Machine-learning estimates, not calculations

{"formula": "Pm-3m Cu3Au(100) on Pnma SrZrO3(101)", "xc": "ML-predicted r2SCAN+rVV10", "remark": "this method failed a lab check: work of separation", "work of separation [J/m²]": 1.47}
{"formula": "Hf2Ge (101) deposited on ZrTe5 (010)", "xc": "ML-predicted r2SCAN+rVV10", "work of separation [J/m²]": 1.15}
{"formula": "NdMg2 (100) deposited on Nb (110)", "xc": "ML-predicted r2SCAN+rVV10", "work of separation [J/m²]": 2.59}
{"formula": "Ba2ZnBi2 (010) deposited on TeO3 (01-12)", "xc": "ML-predicted r2SCAN+rVV10", "work of separation [J/m²]": 2.66}
{"formula": "CuS2 (110) deposited on LaCuOS (001)", "xc": "ML-predicted r2SCAN+rVV10", "remark": "this method failed a lab check: work of separation", "work of separation [J/m²]": 1.15}
{"formula": "B6P (10-11) deposited on PbF2 (110)", "xc": "ML-predicted r2SCAN+rVV10", "work of separation [J/m²]": 1.23}
{"formula": "GaAs (111)B deposited on AlP (111)A", "xc": "ML-predicted r2SCAN+rVV10", "work of separation [J/m²]": 2.64}
{"formula": "ThRh3 (100) deposited on MgO (100)", "xc": "ML-predicted r2SCAN+rVV10", "remark": "this method failed a lab check: work of separation", "work of separation [J/m²]": 1.76}